| Compound | Space group | System | Theory | Ionization potential [eV] |
|---|---|---|---|---|
| monoclinic Eu1 O6 Sr2 Ta1(11-3) | P21/c, no. 14 | - | ML-r²SCAN | 5.14 |
| CsNiCoF6 | C2/c | (10-1) surface | ML-r²SCAN | 6.62 |